Machine-learning estimates, not calculations

ML-estimated HSE06 hybrid DFT predicts that the W$_\text{Hf}$–Li$_\text{i}$ complex in monoclinic HfO$_2$ [P2$_1$/c, monoclinic] has an E$_{bind}$ for neutral defects (isolated defects minus complex) of 1.06 eV.